ML estimates for possibly hypothetical materials:

At the ML model of a learned potential level, amorphous SiLaYON (16.9 at.% Si, 16.9 at.% La, 6.5 at.% Y, 41.2 at.% O and 18.5 at.% N) shows a mass density of 4.92 g/cm^3.
At the ML model of a learned potential level, amorphous SiAlON (22.6 at.% Si, 15.7 at.% Al, 47.5 at.% O and 14.2 at.% N) shows a mass density of 2.66 g/cm^3.
At the ML model of a learned potential level, amorphous Ti51Sb49 oxynitride with 34% N shows a mass density of 4.98 g/cm^3.
According to an ML model of a learned potential, amorphous Y59Sb33Ti8 oxynitride with 28% N has a mass density of 5.06 g/cm^3.